Estimated by a model fitted to DFT

tetragonal lead tetrafluoride (001)/tetragonal SrTiN₂(001) interface
functional: estimated r2SCAN+rVV10
work of separation: 2.53 J m-2

tetragonal NbPd₃(112)/fluorite-type praseodymium dihydride (110) interface
functional: estimated r2SCAN+rVV10
work of separation: 2.27 J m-2

P42/mnm TaO2(110) on P42/mnm RuO2(110)
functional: estimated r2SCAN+rVV10
work of separation: 2.26 J m-2

cubic YAG(110)/β-PbF₂(110) interface
functional: estimated r2SCAN+rVV10
work of separation: 1.33 J m-2

P-421c Pd4S(110) on P-4m2 HgCdTe2(100) [zincblende (110)]
functional: estimated r2SCAN+rVV10
remark: this method failed a lab check: work of separation
work of separation: 1.84 J m-2

monoclinic bismuth vanadate (11-1)/trigonal lanthanum oxide (0001) interface
functional: estimated r2SCAN+rVV10
work of separation: 0.72 J m-2

hexagonal molybdenum monocarbide (10-10)/tetragonal PaAs₂(001) interface
functional: estimated r2SCAN+rVV10
work of separation: 2.7 J m-2

cubic trivanadium silicide (110)/cubic V₃Sb(110) interface
functional: estimated r2SCAN+rVV10
work of separation: 6.57 J m-2

cubic V₃Ge(110)/L10 platinum manganese (101) interface
functional: estimated r2SCAN+rVV10
work of separation: 4.31 J m-2

hexagonal titanium(10-11)/orthorhombic perovskite sodium magnesium fluoride (001) interface
functional: estimated r2SCAN+rVV10
remark: this method failed a lab check: work of separation
work of separation: 1.14 J m-2

hexagonal niobium nitride (10-10)/orthorhombic bismuth indate (010) interface
functional: estimated r2SCAN+rVV10
remark: this method failed a lab check: work of separation
work of separation: 1.29 J m-2

CrB-type tantalum monoboride (010)/bcc molybdenum(110) interface
functional: estimated r2SCAN+rVV10
work of separation: 5.98 J m-2

niobium pentoxide (100) (B-type pentoxide structure) with an yttrium(0001) overlayer
functional: estimated r2SCAN+rVV10
remark: this method failed a lab check: a work of adhesion's change between two substrates
work of separation: 3.79 J m-2

α-Pt₂Si(112)/cubic HfRu(110) interface
functional: estimated r2SCAN+rVV10
work of separation: 4.26 J m-2

iridium oxide (110) (rutile structure) with an osmium(0001) overlayer
functional: estimated r2SCAN+rVV10
remark: this method has passed no lab check, and failed one on pairs that react
work of separation: 2.65 J m-2

Ta-terminated ditantalum boride (001) (CuAl2 structure) with a copper(001) overlayer
functional: estimated r2SCAN+rVV10
remark: this method has passed no lab check, and failed one on pairs that react
work of separation: 4.26 J m-2

tetragonal copper(I) sulfide (102)/rhombohedral RbHoO₂(10-14) interface
functional: estimated r2SCAN+rVV10
work of separation: 0.77 J m-2

cubic potassium selenide (110)/cubic copper(I) chloride (110) interface
functional: estimated r2SCAN+rVV10
work of separation: 0.73 J m-2

orthorhombic Ca₃SiO(110)/hexagonal InGaO₃(0001) interface
functional: estimated r2SCAN+rVV10
work of separation: 2.34 J m-2

hcp lutetium(0001)/cubic scandium dodecaboride (111) interface
functional: estimated r2SCAN+rVV10
work of separation: 5.27 J m-2

Fm-3m Cu(100) on Pm-3m K3OI(110)
functional: estimated r2SCAN+rVV10
remark: this method failed a lab check: work of separation
work of separation: 0.42 J m-2

tetragonal Mo₃B₂(100)/titanium dioxide (100) (P4₂/mnm) interface
functional: estimated r2SCAN+rVV10
remark: this method failed a lab check: work of separation
work of separation: 1.91 J m-2

Al-terminated Ti₂AlC(0001) (211 MAX structure) with a rhodium(111) overlayer
functional: estimated r2SCAN+rVV10
remark: this method has passed no lab check, and failed one on pairs that react
work of separation: 5.03 J m-2

monoclinic niobium diarsenide (001)/cubic thallium bromide (110) interface
functional: estimated r2SCAN+rVV10
remark: this method failed a lab check: work of separation
work of separation: 1.07 J m-2